Surrogate-model predictions

compound & method & ideal work of separation (W_sep) [J/m²] \\
\hline
MgAg(111) [Pm3̄m] on top of LaZn₅(0001) [P6/mmm] & ML-estimated r2SCAN+rVV10 & 2.35 \\
Al(110) [Fm3̄m] on top of Pt₆Si₅(001) [P2₁/m] & ML-estimated r2SCAN+rVV10 & 2.8 \\
LaRhO₃(100) [Pnma] on top of Ag₂SO₄(011) [Fddd] & ML-estimated r2SCAN+rVV10 & 1.42 \\
BP(110) [F4̄3m] on top of ScPdSb(110) [F4̄3m] & ML-estimated r2SCAN+rVV10 & 1.88 \\